Q: What does ML-r²SCAN+rVV10 give for NaLiMgSe2 (space group P3m1, #156) (calculated at 300 K)?
A: The isotopically pure lattice thermal conductivity is 3.5 W/(m K).

Q: What does ML-r²SCAN+rVV10 give for Sc2SnWSO5 (space group R3m) (temperature: 300)?
A: The mean lattice thermal conductivity with one isotope of each element at 300 K by the Boltzmann equation in r2SCAN is 7.0 W/(m K).

Q: What does ML-r2SCAN give for CdInON (space group Pnn2, #34) (calculated at 300 K)?
A: The isotopically pure lattice thermal conductivity is 16.0 W/(m K).

Q: What does ML-r²SCAN+rVV10 give for Ba3Sb2P4 (space group Cc, #9) (calculated at 300 K)?
A: The isotopically pure lattice thermal conductivity is 0.98 W/(m K).

Q: What does ML-r²SCAN+rVV10 give for Sr2Zn2Sb3 (space group C2/m, #12) (temperature: 300)?
A: The mean lattice thermal conductivity with one isotope of each element at 300 K by the Boltzmann equation in r2SCAN is 1.55 W/(m K).

Q: What does ML-r2SCAN give for Cs3GdC4O10 (space group Fddd, #70) (calculated at 300 K)?
A: The isotopically pure lattice thermal conductivity is 0.73 W/(m K).

Q: What does ML-r²SCAN+rVV10 give for Dy3Si2O6Cl5 (space group C2/m, #12) (calculated at 300 K)?
A: The isotopically pure lattice thermal conductivity is 1.73 W/(m K).

Task: estimate the ML-r²SCAN+rVV10 result for CsTmZnTe3 (space group Cmcm) (at 300 K).
Answer: isotopically pure lattice thermal conductivity 1.20 W/(m K)

Task: estimate the ML-r2SCAN result for Ag2In2Te3O (space group C2) (temperature: 300).
Answer: mean lattice thermal conductivity with one isotope of each element at 300 K by the Boltzmann equation in r2SCAN 0.76 W/(m K)

Task: estimate the ML-r2SCAN result for KYMg4Te4S2 (space group P-3m1) (temperature: 300).
Answer: mean lattice thermal conductivity with one isotope of each element at 300 K by the Boltzmann equation in r2SCAN 4.3 W/(m K)

Q: What does ML-r²SCAN+rVV10 give for YZnHfN3 (space group R3m, #160) (temperature: 300)?
A: The mean lattice thermal conductivity with one isotope of each element at 300 K by the Boltzmann equation in r2SCAN is 10.8 W/(m K).

Task: estimate the ML-r2SCAN result for Na6Ca2Mg4O9 (space group P-1, #2) (calculated at 300 K).
Answer: isotopically pure lattice thermal conductivity 3.7 W/(m K)